ML estimates

Within ML-r2SCAN, ZnO(10-10) contacted by Zn is found to have a specific interfacial energy of 0.80 J/m².

Within ML-r2SCAN, the Y-Zr-Al-Fe compound Y2ZrAlFe2 (P4/nmm) is found to have a bulk modulus of 73 GPa.

Within ML-r2SCAN, paired S-on-Lu and Lu-on-S antisites in lutetium monosulfide (Fm-3m) (charge: 0) is found to have a defect formation energy E_form of a closely spaced antisite pair of 9.14 eV.

Within ML-r²SCAN+rVV10, Mg and Zn on each other's sites in Mg3ZnS4 (P-43m) (charge: 0) is found to have a defect formation energy E_form of a closely spaced antisite pair of -0.07 eV.

Within ML-DD-r²SCANH, GaNbO4 (F-43m) is found to have an estimated energy gap of 8.51 eV.

BMo3Rh3W (P-1) was studied in ML-r2SCAN, where its ħω_p equals 3.70 eV.

A dilute Sn impurity in titanium (Im-3m) was studied in ML-r2SCAN, where its dissolution energy from the elemental solute equals -1.28 eV.

radium zinc nickel oxide (Ra8ZnNi3O12) (C2) was studied in ML-r²SCAN, without spin-orbit coupling, over all directions, where its electron effective mass m* equals 9.3 m_0.

The (021) surface plane of Y-Fe-Al compound YFe2Al10 (Cmcm) was studied in ML-r2SCAN, where its workfunction equals 4.16 eV.

the WSi2N4 monolayer/Cu(111) interface was studied in ML-r²SCAN+rVV10, where its work of separation without relaxation equals 0.45 J/m².

Within ML-r²SCAN with HSE06 band edges, a copper-on-aluminum antisite (Cu(Al)) in copper(I) aluminate (R-3m) (remark: further charges may be stable) is found to have an acceptor ionization energy (0/-1) of 1.16 eV.

Within ML-r²SCAN+U, chromium cobalt mercury oxide (Cr3Co2Hg2O14) (Pna21) is found to have an electron effective mass m* of 10.4 m_0.